Estimated by a model fitted to DFT

{"formula": "HfO2", "sg": "Pca21", "case": "Mg on Hf's site next to interstitial Be", "xc": "ML-predicted DFT-HSE06", "binding energy of the complex for Mg_Hf^-2 + Be_i^+2 → (Mg_Hf-Be_i)^0 (energy released on pairing) [eV]": 1.6}